Please note that all values here are machine-learned estimates of the indicated method's results, not actual calculations or measurements. Some random noise has been added.

The ML-r2SCAN result for the relaxed adhesion energy (work per area to split the interface, minimized over which surface keeps the impurity) of a layer of W(110) on a substrate of B-ended Mo2B(001) (CuAl2 structure) with O at a coverage of 0.33 ML sandwiched between them (remark: not checked against measurements) is 2.49 J/m2.
For the relaxed separation work (lower of the values for leaving the impurity on the film or on the substrate) for a film of Ba(110) on Ta2Si(112) (CuAl2 structure) with B at 1.25 monolayer coverage at the interface (remark: this method has passed no lab check, and failed one on pairs that react), the ML-r2SCAN+rVV10 value is 2.4 J/m².
In the case of interstitial Cl in the interfacial region of Mo (bcc)/Si(001) (remark: an idealized interface), the solute segregation energy (energy with the dopant at its preferred interface site less that with it in the semiconductor) from ML-r2SCAN is -2.90 eV.
Q: What is the ML-HSE06 neutral-pair binding energy for a pair of adjacent defects in bulk hexagonal BN comprising Sb at a site normally held by N and F on the N sublattice? A: 1.80 eV.
Method: ML-r2SCAN; property: work of separation (relaxed separated slabs minus the joined interface, per unit area, with the impurity on its preferred side); structure: a layer of Rh(111) on a substrate of CuAl2-type Ni2B(101) with F at 2.4 atoms per nm² sandwiched between them (remark: not checked against measurements); value: about 2.9 J/m2.
If ML-HSE06 is used for a complex of one vacancy and two Bi on adjoining lattice sites in germanium with Pd at an interstitial site attached, the resulting trapping energy (energy released when the neutral cluster binds one more neutral interstitial) is about 2.3 eV.
Question: For Nb on the Ti sublattice immediately neighbouring Te at a site normally held by O in anatase TiO2, what is the neutral complex binding energy in ML-HSE06? Answer: about -0.7 eV.
For the total association energy (energy released when the vacancy and all dopants come together, all species neutral) for a vacancy with two B and one Bi on neighbouring lattice sites in Ge (Fd-3m), the ML-HSE06 value is 2.0 eV.
Turning to interstitial Al at the interface between Er and Si(001) (remark: an idealized interface), the ML-r2SCAN segregation energy (minimum dopant energy over interface sites minus its energy within the semiconductor) amounts to about -3.7 eV.
The neutral-state binding energy for the nearest-neighbour pair of the F_i defect and a single O vacancy in anatase TiO2, according to ML-HSE06, is about 5.66 eV.
The ML-r2SCAN+rVV10 data give the relaxed work of separation for a layer of Rh(001) on a substrate of bixbyite-type Sc2O3(110) with Ti at 7.3 atoms per nm² sandwiched between them (remark: this method failed a lab check: a work of adhesion's change between two substrates) as 2.79 J/m2.
